Calculated results with some random noise added

[approximate HSE06] silicon, Li interstitial beside Al substituting for Si: binding energy with pair and constituents neutral = 1.54 eV
[approximate HSE06] α-Al2O3, nearest-neighbor pair of yttrium at an aluminum site and silicon in place of one aluminum atom: binding energy of the pair in charge state -1 = 0.97 eV
[approximate HSE06] polar orthorhombic HfO2, Sr on the Hf sublattice and substitutional Y on the Hf site side by side: fixed-charge binding energy (q = -1) = 0.72 eV
[approximate HSE06] β-Si3N4, Al on Si's site next to O on N's site (remark: the host may rearrange around Al_Si–O_N(-2); the host may rearrange around O_N(-1)): complex binding energy for total charge -2 = -0.46 eV
[approximate HSE06] wurtzite GaN (space group P63mc), one As atom in place of a host N atom with substitutional Cd on the Ga site as its nearest neighbour (remark: As_N–Cd_Ga can rearrange into a lower defect): energy released by the reaction As_N(0) + Cd_Ga(-1) → As_N–Cd_Ga(-1) = -0.18 eV
[approximate HSE06] Hf0.5Zr0.5O2 in hafnia's polar orthorhombic form, with Hf and Zr in alternate (001) planes, Mg on Hf's site next to Y on Hf's site (remark: Mg_Hf–Y_Hf(-3) can rearrange into a lower defect; Mg_Hf–Y_Hf can rearrange into a lower defect): stabilization energy of the pair in Mg_Hf(-2) + Y_Hf(-1) → Mg_Hf–Y_Hf(-3) = -0.7 eV
[approximate HSE] 4H-SiC, pair made of C on the Si site and vanadium substituting for Si: binding energy E_b (positive means attraction) for Fermi level in the middle of the gap = -0.13 eV
[approximate HSE06] wurtzite ZnO, Ga on Zn's site next to Sn on Zn's site: binding energy (positive if they attract) (between neutral defects) = 0.18 eV
[approximate HSE06] monoclinic ZrO2 (space group P21/c), Mg substituting for Zr and F at an interstitial site on neighbouring sites (remark: Mg_Zr–F_i can rearrange into a lower defect; F_i can rearrange into a lower defect): association energy for Mg_Zr(-2) + F_i(-1) → Mg_Zr–F_i(-3) = -0.27 eV
[approximate HSE06] ZrSiO4 (space group I41/amd), F on O's site next to interstitial H: energy released by the reaction F_O(+1) + H_i(-1) → F_O–H_i(0) = 1.36 eV
[approximate HSE06] cubic BAs, first-neighbour pair formed by the Si-on-As substitution and Si at a site normally held by As: energy gain upon Si_As(-1) + Si_As(-1) → Si_As–Si_As(-2) = -0.06 eV
[approximate HSE06] zinc-blende GaAs, V_Ga defect and the As_Ga substitutional defect on neighbouring sites (remark: As_Ga–v_Ga can rearrange into a lower defect; v_Ga can rearrange into a lower defect): binding energy (attraction positive) for As_Ga(+1) + v_Ga(-3) → As_Ga–v_Ga(-2) = 1.07 eV
[approximate HSE06] β-Ga2O3 (space group C2/m), Mg on the Ga sublattice in the first coordination shell of the Mg-on-Ga substitution: reaction energy gain for Mg_Ga(-1) + Mg_Ga(-1) → Mg_Ga–Mg_Ga(-2) = -0.4 eV
[approximate HSE06] wurtzite AlN, substitutional Zr on the Al site and Ti at a site normally held by Al side by side: binding energy (Fermi level at the conduction band's bottom) = 0.83 eV
[approximate HSE06] C (space group Fd-3m), As_C-S_C complex (remark: As_C–S_C(-1) has rearranged away from the named sites; the host may rearrange around As_C–S_C(-1)): binding energy (positive if they attract) (Fermi level at the conduction band's bottom) = 5.06 eV
[approximate HSE06] α-quartz SiO2, Al on Si's site next to Hf on Si's site: binding energy of the pair in charge state 0 = 0.01 eV
[approximate HSE06] MgO (space group Fm-3m), complex of Li at a site normally held by Mg and the Li_Mg substitutional defect at nearest-neighbour separation: pair binding energy for a Fermi level at the valence band's top = 0.53 eV
[approximate HSE06] bixbyite In2O3 (space group Ia-3), H atom at an interstitial site paired with an O_i interstitial: binding energy of the -1 complex = 1.27 eV
[approximate HSE06] α-Ge, B on Ge's site next to interstitial F: association energy for B_Ge(-1) + F_i(-1) → B_Ge–F_i(-2) = -0.11 eV
[approximate HSE06] tetragonal SrTiO3, Al on Ti's site next to F on O's site (remark: sensitive to the host's soft mode; the perfect host can distort, which the reference lacks): binding energy of the pair in charge state +1 = -0.28 eV
[approximate HSE06] 2H-WS2, 1NN complex of a single Nb atom replacing W with the S vacancy: charge-neutral pair binding energy = 0.42 eV
[approximate HSE06] bixbyite Y2O3, vacant Y site beside Ca on the Y site (remark: Ca_Y–v_Y(+2) can rearrange into a lower defect; the host may rearrange around Ca_Y–v_Y(+2); the host may rearrange around Ca_Y(+1); the host may rearrange around v_Y(+2); a lower state of v_Y(+2) may be missing): binding energy with the Fermi level at the host's own trapped hole's level = 0.42 eV
[approximate HSE06] cassiterite (SnO2), nearest-neighbor pair of substitutional indium on the tin sublattice and gallium on the tin site (remark: the host may rearrange around Ga_Sn–In_Sn(0)): binding energy at E_F = the valence band's top = 0.24 eV
[approximate HSE06] zinc-blende BN, C_N-V_B pair (remark: C_N–v_B can rearrange into a lower defect): binding energy, neutral complex from neutral partners = 2.06 eV